Properties predicted by machine learning for materials that may not exist.

At the ML-r²SCAN+rVV10 level, Ca2Sn3Te2Pd2S8 (P2_1/c, No. 14) shows a predicted E_g of 0.99 eV.
According to ML-r²SCAN with HSE06's shift, amorphous Te53Pb47 oxide (remark: a learned potential made the glass; this method failed a lab check) has a predicted Tauc bandgap E_g of 3.43 eV.
According to ML-r²SCAN+rVV10 with HSE06 band edges, Fm-3m Pb(111) on R-3m KLaO2(10-14), fit 2 (remark: this method failed a lab check) has a Schottky barrier to the conduction band of 2.40 eV.
At the ML-r²SCAN+rVV10 level, RbTb3Tl (Cmmm) (remark: 4f levels left out) shows a predicted E_g of 0.00 eV.
At the ML-r2SCAN level, PtBiS3 (Pnma, No. 62) (remark: without LO-TO splitting) shows a highest phonon wavenumber at q = 0 (without LO–TO splitting) of 352 1/cm.
At the ML-r2SCAN level, AlGa3Sc2 (P6_3/mmc, No. 194) shows a plasma frequency of 3.82 eV.
At the ML-r²SCAN+rVV10 with HSE06 band edges level, a NiAl (110) contact on LaInO3 (110) (remark: this method failed a lab check) shows a Schottky barrier to the conduction band of 1.34 eV.
At the ML-r2SCAN level, TaNb2Pd8 (C2/m) shows a K_0 of 212 GPa.
According to ML-r²SCAN and HSE06, SrO2 (P4_2/mnm, No. 136) has a static relative permittivity of 9.2.
According to ML-r²SCAN+rVV10, Cr (110)/BeO (11−20) (wurtzite type) (remark: this method failed a lab check) has an ideal work of separation of 1.11 J/m².
At the ML-r2SCAN level, ZnCo2Ti2 (P4/mbm, No. 127) shows a formation energy of -0.22 eV/atom.
At the ML-HSE06 + SOC level, the SiGe (Ge content 93.75%)–AlGaAs (Al content 87.5%) heterointerface, (110) orientation, at the in-plane lattice constant of Si0.75Ge0.25 (remark: this method failed a lab check) shows an E_c(second layer) - E_c(first layer) of -0.12 eV.
At the ML-HSE06 level, GaEr8Si8B7O40 (C2/c, No. 15) shows a static relative permittivity of 9.9.
At the ML-r²SCAN with HSE06's shift level, melt-quenched amorphous 32.1Y₂O₃-47.3HfO₂-20.6Al₂O₃ (mol%) (remark: a learned potential made the glass; this method failed a lab check) shows a predicted Tauc bandgap E_g of 5.65 eV.
At the ML-r²SCAN+rVV10 with HSE06 band edges level, Ibam SiSe2(100) on Cm ScRh3N4(010) [wurtzite (11-20)] shows an E_v(film) - E_v(substrate) of -1.43 eV.
According to an ML model of the study of adsorption in HSE06 (starting from r²SCAN+rVV10's structures), a (010)-oriented surface of Ge3SnTe4 (Pmn2_1, No. 31) has a HSE06 adsorption energy of S of 0.66 eV.